Rough figures, taken from calculations and perturbed at random.

For a Cl substitutional on Se paired with a Ta substitutional on W in 2H-tungsten diselenide, the binding energy (positive if they attract) (between neutral defects) expected from approximate hybrid DFT (HSE06) is about 2.34 eV.
In the case of a Sb substitutional on Sn paired with a vacant Sn site in tetragonal rutile tin dioxide (remark: the host may rearrange around Sb_Sn–v_Sn(0); Sb_Sn–v_Sn can rearrange into a lower defect), the metastable transition level below conduction band (0/-1) from approximate hybrid DFT (HSE06) is about 0.85 eV.
In the case of Fe substituting for Al, Ga or In at the In$_{0.5}$Al$_{0.5}$As/In$_{0.5}$Ga$_{0.5}$As(001) interface (1.44×10¹⁴ atoms/cm²), the energy relative to the main interface site (in place of Al, in the interior of In0.5Al0.5As) from approximate DFT (r2SCAN) is 0.08 eV.
The approximate hybrid DFT (HSE06) number for the metastable transition level below conduction band (+1/0) of a P substitutional on Ge paired with interstitial O in zinc-blende SiGe (F$\bar{4}$3m, ordered alloy structure) is 0.29 eV.
For the hole barrier from the lower sheet into the upper for SnSe on MoSi2N4 (remark: this method failed a lab check: barrier for holes), the approximate r2SCAN+rVV10 with HSE06 band edges value is -1.32 eV.
With exchange and correlation described by approximate r2SCAN with HSE06 band edges, the hole barrier for Yb3Si5 on diamond(001) (remark: this method failed its lab check) is 1.04 eV.
The short answer is that the approximate hybrid DFT (HSE06) binding energy (positive if they attract) (between neutral defects) for a Si substitutional on La paired with a vacant O site in hexagonal lanthanum oxide is about 0.4 eV.
When Ca on Al's site next to a vacancy of N in wurtzite AlN (P63mc) is treated with approximate PBE0, the transition level above valence band (-1/-2) is about 5.95 eV.
Estimated hole barrier from the first layer into the second for the interface of SiGe (Ge fraction 0.84375) with SiGe (Ge fraction 0.5), pseudomorphic on Si$_{0.5}$Ge$_{0.5}$(001) (approximate HSE06 + SOC): 0.5 eV.
In the approximate PBE0 description of a Li substitutional on Zn paired with a vacant In site in monoclinic IGZO (InGaZnO$_4$) (P2/m, ordered alloy structure) (remark: Li_Zn–v_In(0) can rearrange into a lower defect; the host may rearrange around Li_Zn–v_In(0); the host may rearrange around Li_Zn–v_In(-1); Li_Zn–v_In can rearrange into a lower defect), the transition level above valence band (0/-1) is about 1.32 eV.
Property: transition level above valence band (-1/-3); system: an In substitutional on Hf in ferroelectric orthorhombic hafnium oxide (remark: some electrons of In_Hf(-3) may be the host's own; the host may rearrange around In_Hf(-3)); approximate DFT (r2SCAN) value: about 4.67 eV.
The lowest energy found relative to the nearest pair (charge +1, 5.45 Å apart) for a P-vacancy complex in diamond cubic silicon (Fd$\bar{3}$m), according to approximate DFT (r2SCAN), is 0.9 eV.
For substitutional B on the Al or Ga site at the AlAs/GaAs(001) heterointerface (0.78×10¹⁴ atoms/cm²), the segregation energy (from the interior of AlAs) at the approximate DFT (r2SCAN) level of theory is -0.18 eV.
Question: For monolayer phosphorene on AuIn2(111) (remark: this method failed a lab check: a barrier's change between two contacts, against spectra), what is the electron barrier in approximate r2SCAN+rVV10 with HSE06 band edges? Answer: 0.45 eV.
